Estimated by a model fitted to DFT

At the ML-r2SCAN+rVV10 level, the Nb(100) [Im$\bar{3}$m]/PtSn(10$\bar{1}$1) [P6$_3$/mmc] interface shows an interfacial work of separation of 4.04 J/m². According to ML-r2SCAN+rVV10, the Au(100) [Fm$\bar{3}$m]/Zn$_2$SnO$_4$(010) [Imma] [spinel (110)] interface (remark: this method failed a lab check: work of separation) has an interfacial work of separation of 1.51 J/m².